Machine-learning estimates, not calculations

Task: estimate the surrogate HSE06 result for the complex formed by a vanadium dopant on a C site and interstitial H in 4H-CSi (remark: shallow levels aren't counted).
Answer: transition level above valence band (+2/0) 1.22 eV

Task: estimate the surrogate HSE06 result for the complex formed by a Lu dopant on a Hf site and interstitial C in o-HfO2 (Pca21, no. 29).
Answer: binding energy (positive if they attract) (Lu_Hf(-1) + C_i(+1) → Lu_Hf–C_i(0)) 0.43 eV

Task: estimate the ML-estimated HSE06 result for the complex formed by an As dopant on a N site and a Cl dopant on a N site in hexagonal GaN.
Answer: binding energy (positive if they attract) (As_N(0) + Cl_N(0) → As_N–Cl_N(0)) 0.15 eV